Approximate values: calculated results with some random noise added.

Within approximate r²SCAN, the migration barrier (along [1 0 1]) for interstitial tin diffusion in monoclinic HfO₂ (charge state 0) comes to 1.9 eV.
Here the migration barrier (in all three dimensions) for interstitial antimony diffusion in AlAs (charge state -1) (remark: In r2SCAN a form with the displaced host atom further from the guest, or the host further rearranged, lies up to 0.6 eV below the lowest compact form) is given by approximate HSE06 as 0.66 eV.
With the approximate HSE06 functional, the migration barrier (in all three dimensions) for vacancy-assisted diffusion of substitutional aluminum on gallium sites in GaP (charge state -3) works out to 2.19 eV.
The predicted migration barrier (in all three dimensions) for interstitial tantalum diffusion in bixbyite Sc₂O₃ (charge state +2, unpaired electrons: 3) (remark: If the spin changes on the way, to 1 unpaired electrons, the barrier in r2SCAN could be as low as 2.02 eV; If the spin changes on the way, to 1 unpaired electrons, the barrier in HSE06 could be as low as 2.12 eV), using approximate r²SCAN, is about 2.0 eV.
Result for vacancy-assisted diffusion of substitutional tellurium on germanium sites in Ge (charge state -2), approximate r²SCAN level, migration barrier (in all three dimensions): 1.5 eV.
Question: For interstitial gallium diffusion in 4H-SiC (charge state +1), what is the migration barrier (within the (0 0 1) plane) in approximate r²SCAN? Answer: about 1.4 eV.
Approximate r²SCAN migration barrier (in all three dimensions) for Mn migration by the interstitial mechanism in AlAs (F-43m, zinc-blende, charge +2, unpaired electrons: 5): about 1.24 eV.
Property: migration barrier (in all three dimensions); system: Zn migration by the interstitial mechanism in Al2O3 (R-3c, corundum, charge +2); approximate HSE06 value: about 2.5 eV.
If approximate r²SCAN is used for interstitial antimony diffusion in ordered zincblende Si₀.₅Ge₀.₅ (charge state +1) (remark: In r2SCAN a form with the displaced host atom further from the guest, or the host further rearranged, lies up to 0.2 eV below the lowest compact form; In r2SCAN the search met a form with two or more host atoms on other elements' sites, 1.3 eV under the path's top), the resulting migration barrier (in all three dimensions) is 0.87 eV.
The approximate r²SCAN data give the migration barrier (along [0 1 0]) for interstitial sulfur diffusion in β-Ga₂O₃ (charge state 0) as 0.1 eV.
The approximate r²SCAN result for the migration barrier (along [0 1 0]) of interstitial iron diffusion in ordered crystalline InGaZnO₄ (charge state +2, unpaired electrons: 4) is about 0.06 eV.
Here the migration barrier (along [0 0 1]) for interstitial titanium diffusion in α-quartz GeO₂ (charge state +4) is given by approximate r²SCAN as 1.50 eV.
